Predictions of a model fitted to DFT for possibly hypothetical materials.

- amorphous Zr66La34 oxynitride with 15% N: ML-r2SCAN+rVV10 (remark: a learned potential made the glass) density 5.75 g/cm³
- (101) ErRuRh surface (space group Pnma, #62): ML-DFT (r2SCAN) adsorption energy of CO by r2SCAN -2.80 eV
- KRhCr2O8 (space group R-3, #148): ML-DFT (r2SCAN) hole mass 4.4 m_e
- c-BN(110) contacted by CaGe: ML-r2SCAN with HSE06 band edges (remark: this method failed a lab check) electron barrier 1.69 eV
- amorphous Zr59Si25Hf16 oxide: ML-DFT (r2SCAN) (remark: a learned potential made the glass) static dielectric constant 16.5
- 1L SnSe on a ZrSiSe electrode: ML-r2SCAN+rVV10 with HSE06 band edges (remark: this method failed a lab check) electron barrier 1.40 eV
- Ti2ReGa (space group P4/mmm, #123): ML-DFT (r2SCAN) shear modulus 95 GPa
- Cd4Se3O (space group Pmn21, #31), temperature: 300: ML-DFT (r2SCAN) mean lattice thermal conductivity with one isotope of each element at 300 K by the Boltzmann equation in r2SCAN 2.83 W/(m K)
- BaSn2MoO17 (space group P-3m1, #164): ML-hybrid DFT (HSE06) electronic permittivity 3.07
- Sr2Al6Zn5B9As22 (space group P-4m2, #115): ML-DFT (r2SCAN) bulk modulus 87 GPa
- interface of Al0.125Ga0.875As0.875P0.125 with In0.125Al0.875As0.125Sb0.875 (substrate: InAs(001)): ML-HSE06+SOC (remark: this method failed a lab check) hole barrier from the first layer into the second 0.03 eV
- Nb3Rh on GaN(0001): ML-r2SCAN with HSE06 band edges (remark: this method failed a lab check) electron barrier 0.60 eV
- interface of BaSnO3 with LaScO3 (substrate: PbSnO3(001)): an ML model of a dielectric-dependent hybrid+SOC (remark: this method failed a lab check) electron barrier from the first layer into the second 3.37 eV
- SrGeC (space group Cmcm, #63): ML-DFT (LDA) bulk modulus 67 GPa
- CaBi4O9 (space group P222, #16): ML-r2SCAN+rVV10 shear modulus 42.5 GPa
- LiYMg2S4 (space group P2/m, #10), V(S) center, growth conditions giving the lowest defect formation energy: ML-r2SCAN+rVV10 with HSE06 band edges (remark: further charges may be stable) formation energy with Fermi level in mid gap -0.03 eV
- 1L MoSi2N4 on an Al(111) electrode: ML-r2SCAN+rVV10 with HSE06 band edges (remark: this method failed a lab check) electron barrier 0.24 eV
- a-Al-B-Ba-Si-O (cation ratio Al:B:Ba:Si = 61:17:13:9): ML-r2SCAN+rVV10 (remark: a learned potential made the glass) formation energy -3.12 eV/atom
- Ti3W2Re3 (space group Immm, #71): ML-DFT-PBEsol shear modulus 121 GPa
- Ni2GeSn4 (space group Pbca, #61): ML-PBEsol+SOC resistivity at 300 K 24.8 μΩ cm
- Si–a-GeO1.71N0.19 interface: ML-r2SCAN with hybrid band edges (remark: a learned potential made the glass; this method failed a lab check) electron barrier 0.45 eV
- Ni6Pt5In (space group Cmmm, #65): ML-DFT (r2SCAN) estimated band gap 0.00 eV
- amorphous Zr62Hf20Al18 oxide: ML-r2SCAN+rVV10 (remark: a learned potential made the glass) density 6.04 g/cm³
- Pa3Tc2RhSn3 (space group P-6, #174): ML-DFT (r2SCAN) bulk modulus 141 GPa